Machine-learning estimates, not calculations

According to ML-r2SCAN+rVV10, the SnO(001) (litharge type)/CuPd(110) interface (remark: this method failed a lab check: a work of adhesion's change between two substrates) has an interfacial cleavage energy of 1.81 J/m2.
At the ML-r2SCAN+rVV10 level, a RuB2(001) [Pmmn]/Nb2O5(100) [C2/c] junction (remark: this method failed a lab check: work of separation) shows a work of separation (WoS) of 1.85 J/m2.
According to ML-r2SCAN+rVV10, a TiW(110) [Fd-3m] [bcc (110)]/Ag2GeS3(100) [Cmc21] junction (remark: this method failed a lab check: work of separation) has a work of separation (WoS) of 2.9 J/m2.
According to ML-r2SCAN+rVV10, a Li(100) [Im-3m]/ThOS(001) [P4/nmm] junction (remark: this method failed a lab check: work of separation) has a work of separation (WoS) of 1.01 J/m2.
At the ML-r2SCAN+rVV10 level, a ScAl3(111) [Pm-3m]/WC(11-20) [P-6m2] junction shows a work of separation (WoS) of 4.1 J/m2.
According to ML-r2SCAN+rVV10, a LiTl(110) [Pm-3m]/Nb2Se(100) [C2/m] junction has a work of separation (WoS) of 1.44 J/m2.
At the ML-r2SCAN+rVV10 level, an AgInO2(01-12) [R-3m]/MgSe2(100) [Pa-3] junction shows a work of separation (WoS) of 1.04 J/m2.
At the ML-r2SCAN+rVV10 level, the TiSi2(111) (C54 structure)/Sc(0001) interface (remark: this method has passed no lab check, and failed one on pairs that react) shows an interfacial cleavage energy of 3.33 J/m2.